These calculated values have been blurred a little, so none is exact.

Approximate r2SCAN+rVV10 with HSE06 band edges valence band step from MoSTe to WSeS for monolayer MoSTe stacked on monolayer WSeS (remark: this method failed a lab check: barrier for holes): -0.98 eV.
Approximate r2SCAN+rVV10 with HSE06 band edges | monolayer WSSe stacked on monolayer MoxW1−xTe2 (x = 0.75) (remark: this method failed a lab check: barrier for holes) | valence band step from WSSe to Mo0.75W0.25Te2 | 0.31 eV
In approximate r2SCAN+rVV10 with HSE06 band edges, the valence band step from PtSSe to PdS2 associated with monolayer PtSSe stacked on monolayer PdS2 (remark: this method failed a lab check: barrier for holes) is -0.62 eV.
Checked the approximate r2SCAN+rVV10 with HSE06 band edges valence band step from MoO3 to HfNBr for MoO3 on HfNBr (remark: unreliable, as it has next to no gap; this method failed a lab check: barrier for holes) and got 1.76 eV.
For HfSe3 on HfSe2 (remark: this method failed a lab check: barrier for holes), the valence band step from HfSe3 to HfSe2 expected from approximate r2SCAN+rVV10 with HSE06 band edges is -0.4 eV.
Approximate r2SCAN+rVV10 with HSE06 band edges predicts the valence band step from ZrS3 to InSe for monolayer ZrS3 stacked on monolayer InSe (remark: this method failed a lab check: barrier for holes) to be about 0.4 eV.
Here the valence band step from In2Se3-up to BiTeI for In2Se3-up on BiTeI (remark: this method failed a lab check: barrier for holes) is given by approximate r2SCAN+rVV10 with HSE06 band edges as 0.65 eV.
For monolayer PtS2 stacked on monolayer PbI2 (remark: this method failed a lab check: barrier for holes), the valence band step from PtS2 to PbI2 expected from approximate r2SCAN+rVV10 with HSE06 band edges is about -0.4 eV.
Q: What is the approximate r2SCAN+rVV10 with HSE06 band edges valence band step from Bi2Te2S to GeBi2Te4 for monolayer Bi2Te2S stacked on monolayer GeBi2Te4 (remark: this method failed a lab check: barrier for holes)? A: about 0.18 eV.
The valence band step from MoSi2N4 to Mo0.5W0.5Se2 obtained with approximate r2SCAN+rVV10 with HSE06 band edges for monolayer MoSi2N4 stacked on monolayer MoxW1−xSe2 (x = 0.5) (remark: this method failed a lab check: barrier for holes) is about 0.3 eV.
Question: For monolayer MoS2 stacked on monolayer In2Se3-tet (remark: this method failed a lab check: barrier for holes), what is the valence band step from MoS2 to In2Se3-tet in approximate r2SCAN+rVV10 with HSE06 band edges? Answer: 0.6 eV.
Approximate r2SCAN+rVV10 with HSE06 band edges predicts the valence band step from CaFI to MoSe2 for monolayer CaFI stacked on monolayer MoSe2 (remark: this method failed a lab check: barrier for holes) to be about 1.60 eV.
The value we adopt for the approximate r2SCAN+rVV10 with HSE06 band edges valence band step from MoSe2 to phosphorene of monolayer MoSe2 stacked on monolayer phosphorene (remark: this method failed a lab check: barrier for holes) is about -0.1 eV.
Approximate r2SCAN+rVV10 with HSE06 band edges puts the valence band step from Cu2WS4 to HfSe3 for monolayer Cu2WS4 stacked on monolayer HfSe3 (remark: this method failed a lab check: barrier for holes) at about 0.65 eV.
As for monolayer PtTe2 stacked on monolayer MoS2 (remark: this method failed a lab check: barrier for holes), the valence band step from PtTe2 to MoS2 with approximate r2SCAN+rVV10 with HSE06 band edges comes out at about -1.4 eV.
The approximate r2SCAN+rVV10 with HSE06 band edges data give the valence band step from In2Se3-oct to HfNCl for In2Se3-oct on HfNCl (remark: this method failed a lab check: barrier for holes) as about -0.54 eV.
Estimated valence band step from In2Se3-up to BiTeI for In2Se3-up on BiTeI (remark: this method failed a lab check: barrier for holes) (approximate r2SCAN+rVV10 with HSE06 band edges): about 0.2 eV.
Approximate r2SCAN+rVV10 with HSE06 band edges valence band step from In2Se3-oct to CdI2 for monolayer In2Se3-oct stacked on monolayer CdI2 (remark: this method failed a lab check: barrier for holes): about 0.18 eV.
